Neural-network predictions for real and hypothetical materials:

At the ML-r²SCAN+rVV10 with HSE06 band edges level, Cr(110)/bismite-type Bi2O3(010) shows an n-type Schottky barrier of 0.9 eV. At the ML-r2SCAN meta-GGA level, SmMoO3 (space group Pnma, #62) (remark: 4f levels left out) shows a predicted band gap of 1.4 eV. According to ML-HSE06 hybrid DFT, Rb3AuPb4 (100) (space group Pmmn, #59) (from the bulk band edges) has an ionization energy of 3.3 eV. According to ML-r²SCAN and r²SCAN+rVV10, Re2BrO6F7 (space group P-3) has a high-frequency relative permittivity of 2.8. At the ML model of a dielectric-dependent hybrid + SOC level, the BaZrO3–Ag0.5K0.5NbO3 heterointerface on KNbO3(001) (remark: this method failed a lab check) shows a conduction-band edge of K0.5Ag0.5NbO3 above that of BaZrO3 of -1.9 eV. At the ML-r²SCAN with HSE06 band edges level, Nb3Au on a GaAs(001) substrate (remark: this method failed a lab check) shows an n-type Schottky barrier of 0.6 eV. At the ML-r²SCAN+rVV10 with HSE06 band edges level, Cr(110) on KBr(001) (rock salt structure) shows an n-type Schottky barrier of 1.4 eV. According to ML-r²SCAN+rVV10, amorphous La38Zr24Fe20Sc18 oxide (remark: a learned potential made the glass) has a material density of 5.5 g/cm³. At the ML model of a learned potential level, amorphous Ge20Si22As26S32 shows a mass density ρm of 3.2 g/cm³. According to ML-r²SCAN with HSE06 band edges, Nb3Ga2 on a diamond(111) substrate (remark: this method failed a lab check) has an n-type Schottky barrier of 4.0 eV. According to ML-r²SCAN+U, Y2CoFeO6 (space group R-3, #148) (300 K) has a lattice thermal conductivity without isotope scattering of 4 W/m-K. According to ML-r2SCAN meta-GGA, amorphous Zn42Si26Al19Sn13 oxide (remark: a learned potential made the glass) has a total dielectric constant (electronic + ionic) of 9.